Formula  Space group  Case  Functional  Remark  Result
BaLu<sub>2</sub>(SeO<sub>3</sub>)<sub>4</sub>  P-1, No. 2  -  ML-DFT (r2SCAN)  -  conduction-band effective mass 3.2 m_e
Ga on amorphous HfO2  -  -  ML-DFT (r2SCAN)  a learned potential made the glass; this method failed a lab check  effective gate work function φ<sub>m</sub>,eff 3.90 eV
amorphous 46Al<sub>2</sub>O<sub>3</sub>–54BaO (mol%)  -  -  ML-r²SCAN with HSE06's shift  a learned potential made the glass; this method failed a lab check  predicted optical gap E<sub>opt</sub> from Tauc extrapolation 5.18 eV
ZnAg<sub>2</sub>Ga  Fm-3m, No. 225  (1 1 0) surface plane  ML-RPBE  -  RPBE ΔE<sub>ads</sub>(*C) 4.02 eV
a-SiO<sub>2</sub>/a-HfO<sub>2</sub> (oxide layer: 75% Zr + 25% La)  -  -  ML-DFT (r2SCAN)  a learned potential made the glass; this method failed a lab check; the HfO2 is largely crystalline  V<sub>th</sub> shift -0.257 V
TlF(100) with a Sr<sub>2</sub>Ru<sub>3</sub>O<sub>10</sub>(10-1) overlayer  -  -  ML-r²SCAN+rVV10 with HSE06 band edges  this method failed a lab check  n-type Schottky barrier 2.22 eV
LiHfMg<sub>3</sub>InO<sub>7</sub>  P-1, No. 2  -  ML-DFT (r2SCAN)  without LO-TO splitting  highest phonon wavenumber at q = 0 (without LO–TO splitting) 682 cm^-1
Rb2MoOF5  I4mm  (110) surface, from the bulk band edges  ML-r²SCAN+U+rVV10  -  E<sub>vac</sub> − E<sub>VBM</sub> 5.80 eV